Approximate values from a learned model (not calculations)

## hexagonal MoS2 [P63/mmc, #194], Si_Mo
ML-r2SCAN+rVV10 with HSE06 band edges results
remark: further charges may be stable
transition level above valence band (+1/0): 0.03 eV

## monoclinic PdSiS3 [C2/m, #12], Pd_i
ML-HSE06 results
remark: further charges may be stable
transition level above valence band (+1/0): 1.07 eV

## orthorhombic Ba2MgAs2 [Cmc21, #36], Sr_Ba
ML-r2SCAN+rVV10 with HSE06 band edges results
remark: further charges may be stable
transition level above valence band (+1/0): 0.01 eV

## tetragonal PdS [P42/m, #84], Gd_Pd
ML-HSE06 results
remark: further charges may be stable; 4f levels left out
transition level above valence band (+1/0): 0.82 eV

## hexagonal BaCaSi8O18 [P-6c2, #188], N_O
ML-r2SCAN with HSE06 band edges results
remark: further charges may be stable
transition level above valence band (+1/0): 0.42 eV

## tetragonal Hf2Pd2AlSb [I-42d, #122], V_Sb
ML-r2SCAN with HSE06 band edges results
remark: further charges may be stable
transition level above valence band (+1/0): 0.44 eV

## monoclinic ordered SiSe1.5S0.5 [Cm, #8], O_Si
ML-HSE06 results
remark: further charges may be stable
transition level above valence band (+1/0): 0.46 eV

## BeIn2Pb2S6 [P-1], interstitial S
ML-r2SCAN with HSE06 band edges results
remark: further charges may be stable
transition level above valence band (+1/0): 0.55 eV

## monoclinic Ba(N3)2 [P21/m, #11], S_N
ML-r2SCAN with HSE06 band edges results
remark: further charges may be stable
transition level above valence band (+1/0): 2.09 eV

## monoclinic MgBe2S3 [Cc, #9], F_S
ML-HSE06 results
remark: further charges may be stable
transition level above valence band (+1/0): 3.54 eV

## cubic Sr3SbP [Pm-3m, #221], Ba_Sr
ML-r2SCAN+rVV10 with HSE06 band edges results
remark: further charges may be stable
transition level above valence band (+1/0): 0.01 eV

## cubic WO2 [Fd-3m, #227], V_O
ML-HSE06 results
remark: further charges may be stable
transition level above valence band (+1/0): 0.83 eV

## monoclinic As2S3 [P21/c, #14], As_i
ML-DD-RSH-CAM results
remark: further charges may be stable
transition level above valence band (+1/0): 2.28 eV

## monoclinic NaH3Se2O6 [P21/c, #14], H_Se
ML-r2SCAN with HSE06 band edges results
remark: further charges may be stable
transition level above valence band (+1/0): 2.11 eV

## monoclinic Rb2ZnSnSe4 [P2, #3], Zn_Rb
ML-HSE06 results
remark: further charges may be stable
transition level above valence band (+1/0): 1.58 eV

## CdZnS2 [P-4m2], Al on Zn's site
ML-HSE06 results
remark: further charges may be stable
transition level above valence band (+1/0): 2.52 eV

## monoclinic Ho2Si2O7 [P21/c, #14], O_i
ML-HSE06 results
remark: further charges may be stable; 4f levels left out
transition level above valence band (+1/0): 0.96 eV

## PbS [Fm-3m], Br on S's site
ML-HSE06 results
remark: further charges may be stable
transition level above valence band (+1/0): 0.81 eV

## monoclinic Ca2Ta2O7 [C2/m, #12], V_O
ML-r2SCAN with HSE06 band edges results
remark: further charges may be stable
transition level above valence band (+1/0): 3.83 eV

## hexagonal perovskite Ba5Ta4O15, Ba_i
ML-HSE06 results
remark: further charges may be stable
transition level above valence band (+1/0): 4.55 eV

## tetragonal Sc2MoO6 [P42/mnm, #136], V_Mo
ML-r2SCAN with HSE06 band edges results
remark: further charges may be stable
transition level above valence band (+1/0): 1.22 eV

## CaGa2O4 [Pna21], Sm on Ca's site
ML-r2SCAN with HSE06 band edges results
remark: further charges may be stable; 4f levels left out
transition level above valence band (+1/0): 4.84 eV

## monoclinic RbGaW2O8 [C2/m, #12], V_O
ML-HSE06 results
remark: further charges may be stable
transition level above valence band (+1/0): 3.80 eV

## Y2Si2O7 [P21/m], Cl on O's site
ML-r2SCAN with HSE06 band edges results
remark: further charges may be stable
transition level above valence band (+1/0): 5.31 eV